Within ML-r2SCAN+rVV10, Si40Te36S24 glass (at.%) (remark: a learned potential made the glass) is found to have a density of 3.38 g/cm3.
the Ca(111)–SiC(10−10) (4H structure) interface was studied in ML-r2SCAN+rVV10 (remark: this method failed a lab check), where its ideal work of separation equals 2.62 J/m².
The (201) surface plane of Th2Au2Hg [P4/mbm, tetragonal] was studied in ML-r²SCAN, where its surface energy γ equals 1.12 J/m².
Ga44Sn9Te47 glass (at.%) was studied in ML-r2SCAN+rVV10 (remark: a learned potential made the glass), where its modulus of elasticity in tension equals 38.0 GPa.
Within ML-r2SCAN+rVV10 with HSE06 band edges, cubic RuAl(110) deposited on 4H SiC(11-20) (remark: this method failed a lab check) is found to have a φBn of 1.70 eV.
Within ML-rev-vdW-DF2, La4Ge3Sb [Cmmm, orthorhombic] is found to have an E_f of -0.94 eV per atom.
NaTlTiCl6 [P312, trigonal] was studied in ML-r2SCAN+rVV10, where its electron band mass equals 4.9 m₀.
Within ML-r2SCAN+rVV10, V(110) on RhSi(110) (FeSi structure) (remark: this method failed a lab check) is found to have an ideal work of separation of 4.34 J/m².
Hf2Zr3Zn3 [Immm] was studied in ML-r²SCAN, where its bulk modulus K equals 110 GPa.
Within ML-r2SCAN+U, ZnV2O4 [I41/a] is found to have a hole effective mass mp* of 5.9 m₀.
Pm at the Ca position in Ca2ZrO4 [Pbam, orthorhombic] was studied in ML-r2SCAN with HSE06 band edges (remark: further charges may be stable; 4f levels left out), where its (1+/0) defect level above the top of the valence band equals 4.96 eV.
Within ML-r²SCAN, a neutral O vacancy defect in LaHo3(OH)12 [P-6, hexagonal] (oxygen chemical potential at its upper limit) is found to have a ΔEf of 3.37 eV.
Fe at the K position in α-NaFeO2-type KBiS2 was studied in ML-HSE (remark: further charges may be stable), where its (1+/0) defect level above the top of the valence band equals 1.52 eV.
Bi at the Li position in Li4Ni3Sn(PO4)4 [Pm, monoclinic] was studied in ML-DD-RSH-CAM (remark: further charges may be stable), where its (0/1-) defect level above the top of the valence band equals 4.32 eV.
V3Al2Pt3 [Fmm2, orthorhombic] was studied in ML-r²SCAN, where its predicted band gap equals 0.00 eV.
Within ML-r2SCAN+rVV10, Fr6Li3Gd2AuCl18 [P21] is found to have a hole effective mass mp* of 4.6 m₀.
The (001) surface plane of Pb2PdBr6 [P2_1/c, monoclinic] (from the bulk band edges) was studied in ML-r2SCAN+rVV10, where its ionisation energy equals 6.46 eV.
Within ML-r²SCAN, non-crystalline Fe65Co13B3P19 (at.%) (remark: a learned potential made the glass; the modulus is about 15% above a fully relaxed glass's) is found to have a modulus of elasticity in tension of 151 GPa.
LiK2Rh3F12 [R-3m] was studied in ML-r²SCAN, where its hole effective mass mp* equals 9.9 m₀.
C12H15N3O [P-1, triclinic] was studied in ML-r²SCAN, where its r2SCAN-BTE orientationally averaged lattice thermal conductivity at 300 K in the isotopically pure limit equals 1.74 W m-1 K-1.
Within ML-r2SCAN+rVV10, the Cu3Au(111)–LiF(110) (rock salt structure) interface (remark: this method failed a lab check) is found to have an ideal work of separation of 0.54 J/m².
Within ML-HSE06 + spin-orbit coupling, the AlGaAs (56.25% Al)–GaAs heterointerface on a (110) GaAs substrate (remark: this method failed a lab check) is found to have a VBM of Al0.5625Ga0.4375As relative to GaAs of -0.33 eV.
the ZnO–AlGaN (6.25% Al) heterointerface on a (0001) GaN substrate was studied in ML-HSE06 + spin-orbit coupling (remark: this method failed a lab check), where its VBM of ZnO relative to Al0.0625Ga0.9375N equals 0.14 eV.
amorphous Sb23Ge10Te56Ag11 was studied in ML-r²SCAN (remark: a learned potential made the glass), where its total dielectric constant (electronic + ionic) equals 39.2.